# Estimates from a network trained on simulations for known or invented materials (not simulated directly)

Tl2InP2S7 (C2/m, #12)
functional: ML-r2SCAN+rVV10
me*: 0.91 mₑ

ordered Pd2In0.5Al0.5 (Pmc2_1, #26)
functional: ML-r2SCAN meta-GGA
αV/3 at 300 K: 12.9 ppm/°C